Values estimated by a neural network for known or invented materials (not simulated directly).

We ran ML-r²SCAN on orthorhombic Mn4Ir3Rh in Pmm2 and found that its intraband plasma frequency is 3.3 eV.
We ran ML-r²SCAN on rhombohedral Sr4Zn2In in R-3m and found that its formation energy is -0.2 eV atom⁻¹.
When Na2Se(110) on an AlGaN2(010) [wurtzite (10-10)] substrate is calculated with ML-r²SCAN+rVV10 (remark: this method failed a lab check), the ideal work of separation (W_sep) is 0.9 J/m².
We ran ML-r²SCAN with HSE06's shift on a-Al0.68Si0.2Zr0.12O1.66 (remark: a learned potential made the glass; this method failed a lab check) and found that its estimated Tauc optical gap is 5.7 eV.
When CaY15O24 in C2 is calculated with ML-r²SCAN, the formation energy is -3.8 eV atom⁻¹.
We ran ML-GGA-PBEsol on the (111) orthorhombic Hf5Si4 surface in Pnma and found that its surface energy σ is 2.2 J/m².
When Fd-3m ScNi2(111) on P63/mmc InSe(0001) is calculated with ML-r²SCAN+rVV10 with HSE06 band edges (remark: this method failed a lab check), the barrier height ΦBn is 0.7 eV.
We ran ML-r²SCAN+rVV10 on monoclinic Hg2BiB3F24 in P21/c and found that its electron effective mass is 5 m_e.